Properties predicted by machine learning for real and hypothetical materials (not simulated directly).

Formula  Method  Remark  Result
interface of InxGa1−xAs (x = 0.375) with AlP grown on GaP(001)  ML-HSE06 + spin-orbit coupling  this method failed a lab check  valence band offset of In0.375Ga0.625As with respect to AlP 1.5 eV
interface of In0.125Al0.6875Ga0.1875N with In0.125Al0.5Ga0.375N grown on GaN(10−10)  ML-HSE06 + spin-orbit coupling  this method failed a lab check  valence band offset of In0.125Al0.6875Ga0.1875N with respect to In0.125Al0.5Ga0.375N -0.1 eV
interface of Si1−xGex (x = 0.9375) with ZnSe grown on Si0.53125Ge0.46875(001)  ML-HSE06 + spin-orbit coupling  this method failed a lab check  valence band offset of Si0.0625Ge0.9375 with respect to ZnSe 1.5 eV
interface of GaAs with Al0.5Ga0.5As0.75Sb0.25 grown on GaSb(110)  ML-HSE06 + spin-orbit coupling  this method failed a lab check  valence band offset of GaAs with respect to Al0.5Ga0.5As0.75Sb0.25 0.1 eV
interface of In0.3125Al0.3125Ga0.375As with GaAs grown on GaAs(001)  ML-HSE06 + spin-orbit coupling  this method failed a lab check  valence band offset of In0.3125Al0.3125Ga0.375As with respect to GaAs 0.0 eV
interface of CdSe with AlAs1−xSbx (x = 0.25) grown on ZnTe(001)  ML-HSE06 + spin-orbit coupling  this method failed a lab check  valence band offset of CdSe with respect to AlAs0.75Sb0.25 -0.9 eV
MgS0.3125Se0.6875/InAs0.5P0.5 on GaSb(001)  ML-HSE06 + spin-orbit coupling  this method failed a lab check  valence band offset of MgS0.3125Se0.6875 with respect to InAs0.5P0.5 -1.6 eV
interface of InxGa1−xAs (x = 0.75) with AlAs1−xSbx (x = 0.75) grown on InP(001)  ML-HSE06 + spin-orbit coupling  this method failed a lab check  valence band offset of In0.75Ga0.25As with respect to AlAs0.25Sb0.75 -0.2 eV
interface of In0.125Al0.875As0.3125P0.6875 with InxGa1−xAs (x = 0.25) grown on AlAs0.625P0.375(001)  ML-HSE06 + spin-orbit coupling  this method failed a lab check  valence band offset of In0.125Al0.875As0.3125P0.6875 with respect to In0.25Ga0.75As -0.9 eV
interface of GaAs with AlAs1−xSbx (x = 0.4375) grown on GaAs(001)  ML-HSE06 + spin-orbit coupling  this method failed a lab check  valence band offset of GaAs with respect to AlAs0.5625Sb0.4375 -0.2 eV
In0.125Al0.875As0.375P0.625/In0.4375Al0.125Ga0.4375P on GaAs(001)  ML-HSE06 + spin-orbit coupling  this method failed a lab check  valence band offset of In0.125Al0.875As0.375P0.625 with respect to In0.4375Al0.125Ga0.4375P -0.2 eV
interface of In0.125Al0.3125Ga0.5625As with AlAs1−xPx (x = 0.1875) grown on In0.125Ga0.875As(110)  ML-HSE06 + spin-orbit coupling  this method failed a lab check  valence band offset of In0.125Al0.3125Ga0.5625As with respect to AlAs0.8125P0.1875 0.5 eV
interface of Al0.875Ga0.125As0.5625P0.4375 with Ge grown on Si0.5Ge0.5(001)  ML-HSE06 + spin-orbit coupling  this method failed a lab check  valence band offset of Al0.875Ga0.125As0.5625P0.4375 with respect to Ge -1.4 eV
interface of In0.625Ga0.375As0.375P0.625 with AlAs1−xPx (x = 0.1875) grown on GaAs(001)  ML-HSE06 + spin-orbit coupling  this method failed a lab check  valence band offset of In0.625Ga0.375As0.375P0.625 with respect to AlAs0.8125P0.1875 0.5 eV
interface of In0.6875Al0.3125As0.875Sb0.125 with InAs1−xPx (x = 0.1875) grown on AlAs0.25Sb0.75(001)  ML-HSE06 + spin-orbit coupling  this method failed a lab check  valence band offset of In0.6875Al0.3125As0.875Sb0.125 with respect to InAs0.8125P0.1875 0.1 eV
interface of InxGa1−xAs (x = 0.125) with Si1−xGex (x = 0.21875) grown on GaAs(001)  ML-HSE06 + spin-orbit coupling  this method failed a lab check  valence band offset of In0.125Ga0.875As with respect to Si0.78125Ge0.21875 0.0 eV
interface of InxAl1−xAs (x = 0.9375) with GaSb grown on InP(001)  ML-HSE06 + spin-orbit coupling  this method failed a lab check  valence band offset of In0.9375Al0.0625As with respect to GaSb -0.7 eV
interface of Si1−xGex (x = 0.53125) with Si1−xGex (x = 0.46875) grown on GaAs(001)  ML-HSE06 + spin-orbit coupling  this method failed a lab check  valence band offset of Si0.46875Ge0.53125 with respect to Si0.53125Ge0.46875 0.0 eV
interface of InAs with ZnxCd1−xS (x = 0.375) grown on GaAs(001)  ML-HSE06 + spin-orbit coupling  this method failed a lab check  valence band offset of InAs with respect to Zn0.375Cd0.625S 1.7 eV
interface of InxAl1−xP (x = 0.375) with AlxGa1−xAs (x = 0.375) grown on InP(001)  ML-HSE06 + spin-orbit coupling  this method failed a lab check  valence band offset of In0.375Al0.625P with respect to Al0.375Ga0.625As -0.5 eV
ZnS/Zn0.5Cd0.5Se on In0.375Al0.625As(001)  ML-HSE06 + spin-orbit coupling  this method failed a lab check  valence band offset of ZnS with respect to Zn0.5Cd0.5Se -0.3 eV
interface of InAs with In0.3125Al0.5Ga0.1875Sb grown on In0.375Al0.625As(001)  ML-HSE06 + spin-orbit coupling  this method failed a lab check  valence band offset of InAs with respect to In0.3125Al0.5Ga0.1875Sb -0.7 eV
interface of AlAs with Al0.5Ga0.5As0.75Sb0.25 grown on AlAs0.875Sb0.125(110)  ML-HSE06 + spin-orbit coupling  this method failed a lab check  valence band offset of AlAs with respect to Al0.5Ga0.5As0.75Sb0.25 -0.6 eV
Cd0.375Mg0.625Te/Zn0.25Mg0.75Te on CdTe(110)  ML-HSE06 + spin-orbit coupling  this method failed a lab check  valence band offset of Cd0.375Mg0.625Te with respect to Zn0.25Mg0.75Te 0.0 eV
interface of Zn0.4375Cd0.375Mg0.1875S0.1875Te0.8125 with Zn0.1875Cd0.25Mg0.5625Te grown on Hg0.4375Cd0.5625Te(001)  ML-HSE06 + spin-orbit coupling  this method failed a lab check  valence band offset of Zn0.4375Cd0.375Mg0.1875S0.1875Te0.8125 with respect to Zn0.1875Cd0.25Mg0.5625Te 0.3 eV
interface of Al0.125In0.875As0.5Sb0.5 with MgS1−xTex (x = 0.25) grown on GaAs(001)  ML-HSE06 + spin-orbit coupling  this method failed a lab check  valence band offset of Al0.125In0.875As0.5Sb0.5 with respect to MgS0.75Te0.25 2.0 eV
interface of InxGa1−xAs (x = 0.9375) with AlAs1−xSbx (x = 0.8125) grown on InP(110)  ML-HSE06 + spin-orbit coupling  this method failed a lab check  valence band offset of In0.9375Ga0.0625As with respect to AlAs0.1875Sb0.8125 -0.2 eV
In0.25Ga0.75As/Si0.03125Ge0.96875 on InP(001)  ML-HSE06 + spin-orbit coupling  this method failed a lab check  valence band offset of In0.25Ga0.75As with respect to Si0.03125Ge0.96875 -0.5 eV
interface of InxGa1−xP (x = 0.4375) with InP grown on GaAs(001)  ML-HSE06 + spin-orbit coupling  this method failed a lab check  valence band offset of In0.4375Ga0.5625P with respect to InP -0.2 eV
CdS/Al0.0625Ga0.9375As0.1875Sb0.8125 on Hg0.375Zn0.625Se(001)  ML-HSE06 + spin-orbit coupling  this method failed a lab check  valence band offset of CdS with respect to Al0.0625Ga0.9375As0.1875Sb0.8125 -2.1 eV
interface of AlxGa1−xP (x = 0.6875) with In0.375Al0.125Ga0.5As0.9375Sb0.0625 grown on GaAs0.5P0.5(001)  ML-HSE06 + spin-orbit coupling  this method failed a lab check  valence band offset of Al0.6875Ga0.3125P with respect to In0.375Al0.125Ga0.5As0.9375Sb0.0625 -1.1 eV
interface of In0.5Al0.1875Ga0.3125As with CdxMg1−xSe (x = 0.625) grown on GaAs(110)  ML-HSE06 + spin-orbit coupling  this method failed a lab check  valence band offset of In0.5Al0.1875Ga0.3125As with respect to Cd0.625Mg0.375Se 1.0 eV